Estimates for ideal, clean interfaces

1. cubic LaS (100)/cubic TaN (100): surrogate r2SCAN+rVV10 ideal work of separation 1.13 J/m²
2. Fm-3m La(100) on Fd-3m ZrMo2(110): surrogate r2SCAN+rVV10 ideal work of separation 2.92 J/m²
3. cubic NbN (100)/trigonal SrMg2Bi2 (10-11): surrogate r2SCAN+rVV10 (remark: this method failed a lab check: work of separation) ideal work of separation 0.91 J/m²
4. tetragonal In (110)/tetragonal Pt2Si (100): surrogate r2SCAN+rVV10 ideal work of separation 2.26 J/m²
5. monoclinic Pd7Se2 (001)/cubic BaNbO3 (100): surrogate r2SCAN+rVV10 ideal work of separation 1.68 J/m²
6. hexagonal NbAu2 (11-20)/cubic Mo (100): surrogate r2SCAN+rVV10 ideal work of separation 4.16 J/m²
7. Pnma Ca2GeO4(010) on P4/nmm SrTiN2(001): surrogate r2SCAN+rVV10 ideal work of separation 0.99 J/m²
8. tetragonal Ba3SiO5 (001)/cubic LaN (100): surrogate r2SCAN+rVV10 ideal work of separation 0.69 J/m²
9. tetragonal CaO2 (001)/orthorhombic Ba2ZnSb2 (010): surrogate r2SCAN+rVV10 ideal work of separation 1.47 J/m²
10. orthorhombic BiTaO4 (010)/rhombohedral MgPSe3 (0001): surrogate r2SCAN+rVV10 ideal work of separation 0.25 J/m²
11. monoclinic SrBi2O4 (100)/tetragonal Ba2SnO4 (001): surrogate r2SCAN+rVV10 ideal work of separation 0.35 J/m²
12. R3m InSe(0001) on R-3m TlBiTe2(0001): surrogate r2SCAN+rVV10 ideal work of separation 0.21 J/m²